Tl2Sc2ZrS6 in P-1, at 300 K
functional: ML-DFT-r2SCAN
isotopically pure lattice thermal conductivity: 1.08 W/(m K)

ZnCdAs4 in Pa-3, temperature: 300
functional: ML-r2SCAN+rVV10
mean lattice thermal conductivity with one isotope of each element at 300 K by the Boltzmann equation in r2SCAN: 1.80 W/(m K)